Predictions of a model fitted to DFT for real and hypothetical materials (not simulated directly).

| Compound | Theory | Remark | Result |
|---|---|---|---|
| hafnium calcium tungsten strontium oxynitride glass (Ca/(Hf+Ca+W+Sr) = 0.13, W/(Hf+Ca+W+Sr) = 0.11, Sr/(Hf+Ca+W+Sr) = 0.05, N/(N+O) = 0.5) | ML-r2SCAN+rVV10 | a learned potential made the glass | formation energy -2.51 eV/atom |
| Al0.3125Ga0.6875As0.875P0.125/In0.5Al0.5P on GaAs(001) | ML-HSE06+SOC | this method failed a lab check | electron barrier from the first layer into the second -0.17 eV |
| a-HfO₂/crystalline NbYN₂ interface, interfacial oxygen 7 nm⁻² | ML-r²SCAN | a learned potential made the glass | unrelaxed work of separation 4.30 J/m² |
| Zn (101̄0)/1L-SnSe | ML-r2SCAN+rVV10 with HSE06 band edges | this method failed a lab check | electron barrier 0.74 eV |
| a-Al₂O₃/crystalline Nb₃Ta interface | ML-r²SCAN | a learned potential made the glass | unrelaxed work of separation 3.09 J/m² |
| Ba₀.₅Sr₀.₅HfO₃/LaAl₀.₂₅Sc₀.₇₅O₃ interface, coherently strained to (001)-oriented SrTiO₃ | an ML model of a dielectric-dependent hybrid+SOC | this method failed a lab check | hole barrier from the first layer into the second -0.48 eV |
| CrGe/GaAs (110) Schottky contact | ML-r2SCAN with HSE06 band edges | this method failed a lab check | electron barrier 0.60 eV |
| Pm-3m TmAu(100) on Pmc21 AlGaN2(100) [wurtzite (11-20)] | ML-r2SCAN+rVV10 | this method failed a lab check | work of separation 2.99 J/m² |